Machine-learning estimates, not calculations

monoclinic hafnium(IV) oxide (P21/c), P_Hf–H_i center; surrogate HSE06 (remark: shallow levels aren't counted); transition level above valence band (-2/-4): 5.31 eV
4H-carborundum, Ge_Si–S_Si center; surrogate HSE06 (remark: shallow levels aren't counted); transition level above valence band (+2/+1): 1.93 eV